ML estimates for real and hypothetical materials (not simulated directly).

Crystal & Space group & Theory & E$_{f}$ [eV per atom] \\
\hline
hexagonal ZrTiBiAs & #186 & ML-DFT (r2SCAN) & -0.84 \\
orthorhombic Ti$_{2}$CoB$_{3}$ & #44 & ML-DFT (r2SCAN) & -0.84 \\